Estimates, from a fitted model

For each compound: ML-estimated band gap [electronvolts]; ML-estimated Young modulus [GPa]; ML-estimated Debye temperature [kelvins]; ML-estimated enthalpy of formation [eV atom⁻¹]
Ga₀.₂Bi₀.₈O = 1.4, 92, 237, -1.24
ZnCdCu2GeTe5 = 0.9, 56, 208, -0.29
KTaSe₂O₇ = 4.5, 57, 277, -1.83
Li₀.₆Na₀.₄LaTiO₄ = 4.0, 160, 485, -3.29
ErSeI = 2.9, 35.9, 155, -1.89
Mg₂AlAgTe₄ = 2.4, 39.7, 190, -0.73
Cd₀.₅Mg₀.₅O = 3.6, 189, 505, -2.18
Cu₀.₅Hf₀.₉₉Mg₀.₀₁Pb₁.₇₅O₄ = 2.4, 101, 267, -2.15
Sb₄SiTe₃ = 0.47, 49.9, 185, -0.13
YVS₂O₈ = 2.8, 85, 418, -2.26
Cs₂KGd₀.₉₄Al₀.₀₆F₆ = 8.5, 40.7, 228, -3.56
IrBaS0.6Se2.4 = 0.9, 58, 182, -1.07
Rb₃Cr₂P₃S₁₂ = 1.6, 27.8, 216, -0.87
Ba3LuRhO6 = 2.4, 137, 327, -2.81
YGa(TaO₄)₂ = 4.7, 197, 448, -3.15
EuHo₁.₉₆Gd₀.₀₄O₄ = 2.7, 160, 366, -3.75
AgAs₀.₄Sb₀.₆S₂ = 1.9, 30.3, 175, -0.21
MnNiMo₃O₈ = 1.4, 162, 446, -1.92
Sr₃Bi₄S₉ = 1.1, 63, 222, -1.10
KLaSeS = 3.4, 58, 244, -2.12
BiTeOs (P21/c) = 0.06, 169, 261, -0.03
NaGaGe3O8 = 4.9, 93, 413, -2.05
Co₀.₆₀₃Ni₀.₀₆₇O₂ = 1.5, 58, 349, -0.66
RbCuGeS₃ = 2.2, 40.0, 236, -0.79
Ba2Te11Cu4Sn2Sb2 = 0.69, 42.4, 174, -0.52
Ca0.99Y0.01TiO3 = 3.4, 259, 637, -3.46
TaHg₂S₂I₃ = 1.9, 22.5, 110, -0.55
La4YAl3O12 = 6.0, 230, 517, -3.75
CuHfN₂ = 1.5, 215, 399, -0.96
MgSc₄PtO₈ = 3.2, 202, 539, -3.28
Tb2CdFe2O7 = 1.9, 173, 432, -2.60
BaIn4Te7 (Pc) = 1.4, 34.4, 155, -0.69